Estimated by a model fitted to DFT

| Formula | Theory | Remark | Result |
|---|---|---|---|
| Pm$\bar{3}$m TbMg(111) grown on I4/mmm MoSi$_2$(001) | estimated r2SCAN+rVV10 | - | work of interfacial separation 2.95 J/m^2 |
| I4/mmm SrGa$_4$(112) grown on Cc Cu$_2$GeS$_3$(010) | estimated r2SCAN+rVV10 | this method failed a lab check: work of separation | work of interfacial separation 1.06 J/m^2 |
| Fm-3m Ag(110) on Fm-3m Cu(110) | estimated r2SCAN+rVV10 | - | work of interfacial separation 2.36 J/m^2 |
| P-4m2 AlGaAs2(112) [zincblende (110)] on R-3 CaSnO3(10-14) | estimated r2SCAN+rVV10 | - | work of interfacial separation 1.6 J/m^2 |
| Ca(001) on ZrSi2(001) (C49 structure) | estimated r2SCAN+rVV10 | this method has passed no lab check, and failed one on pairs that react | work of separation (WoS) 1.62 J/m^2 |
| P6/mmm CoSn(10$\bar{1}$0) grown on P6$_3$/mmc Ta$_2$AlC(0001) | estimated r2SCAN+rVV10 | - | work of interfacial separation 4.59 J/m^2 |
| I$\bar{4}$2d CdSnAs$_2$(110) grown on F$\bar{4}$3m InP(110) | estimated r2SCAN+rVV10 | - | work of interfacial separation 1.47 J/m^2 |
| I4/mmm TiGa3(001) on Pnma GeSe(001) | estimated r2SCAN+rVV10 | this method failed a lab check: work of separation | work of interfacial separation 1.31 J/m^2 |